According to ML-r2SCAN+rVV10 with HSE06 band edges, a Ga(010)/LiYF4(101) (scheelite type) stack has an electron Schottky barrier of 4.11 eV.
According to ML-DFT-r2SCAN, a (12-35)-oriented surface of rhombohedral HfW4 in R-3m, no. 166 has a vacuum work function of 4.06 eV.